ML-r2SCAN+rVV10 predicts that a neutral O vacancy in Mg3CuO4 [Pmma] (O-rich) has a formation energy of 4.0 eV.
ML-PBEsol with spin–orbit coupling gives BaPt2 [Fd-3m] a resistivity at 300 K of 34 μΩ cm.
ML-r2SCAN+rVV10 gives a film of B6O (0001) [R-3m] on SrSnO3 (010) [Pnma] (remark: this method failed a lab check) a work of separation of 3.3 J/m².
ML-DFT-r2SCAN gives Ce3CO4 [R-3m] a shear modulus of 63 GPa.